Neural-network predictions for real and hypothetical materials

[ML-r2SCAN with HSE06 band edges] UAcN₃ (space group Pm3̄m, no. 221), N-site vacancy, in the growth that favours it most (remark: further charges may be stable): E_form (EF at midgap) = -0.27 eV